None of the values below was calculated or measured; each is a machine-learned estimate of what the named method would yield. Some random noise has been added.

The ML-predicted DFT-HSE06 value of the association energy (neutral pair from neutral constituents, positive = bound) for the Mn–P complex (Mn$_{\mathrm{i}}$–P$_{\mathrm{N}}$) in wurtzite gallium nitride (P6$_3$mc, no. 186) is 1.3 eV.
[ML-predicted DFT-HSE06] The defect-pair binding energy for the nearest-neighbour configuration of an empty Mo lattice site and Br occupying one S site in MoS₂ monolayer (remark: all defects neutral) is 2.53 eV.
What does ML-predicted DFT-HSE06 give for the pair binding energy (positive means attraction) for neutral pair from neutral constituents of a Re-on-Al substitution neighboring the H interstitial in rhombohedral LaAlO$_{3}$? 1.5 eV.
Modelling the Vac_O–Br_O center in monoclinic Ga₂O₃ with ML-predicted DFT-HSE06, one finds that the binding energy of the complex (positive = bound) for neutral pair from neutral constituents is -0.8 eV.
